Properties predicted by machine learning for real and hypothetical materials.

Calculations on Na7ScCd4Se7O2 (P43212) with ML-r2SCAN yield an optical polarizability of 55.9 Å³ per formula unit. With ML-r2SCAN, we obtain for Y3Al4Ga6Mo3N19 (C2/c) an optical polarizability of 53.3 Å³ per formula unit. With ML-r²SCAN and r²SCAN+rVV10, we obtain for Mg6Fe2Cu2Se11 (P-43m) an optical polarizability of 73 Å³ per formula unit. With ML-HSE06, we obtain for Mg3CdO4 (Pmn21) an optical polarizability of 10.1 Å³ per formula unit. Calculations on TaRuAs (F-43m) with ML-HSE06 yield an optical polarizability of 10.3 Å³ per formula unit. With ML-r2SCAN, we obtain for Ba3Pd2O6 (C2/c) an optical polarizability of 25.3 Å³ per formula unit. Calculations on Zn2HgCdSe4 (I-42m) with ML-HSE06 yield an optical polarizability of 32.2 Å³ per formula unit. Calculations on Ba2SrCa2Te3Se2 (Pmmm) with ML-r²SCAN and r²SCAN+rVV10 yield an optical polarizability of 47.5 Å³ per formula unit. Calculations on Rb2BaP2O7 (C2/c) with ML-HSE06 yield an optical polarizability of 15.8 Å³ per formula unit. With ML-HSE06, we obtain for Sc3AsO6 (R-3) an optical polarizability of 14.9 Å³ per formula unit. With ML-r2SCAN, we obtain for CsTbS2 (R-3m) an optical polarizability of 15.1 Å³ per formula unit. Calculations on TbNbO4 (P212121) with ML-HSE06 yield an optical polarizability of 9.3 Å³ per formula unit.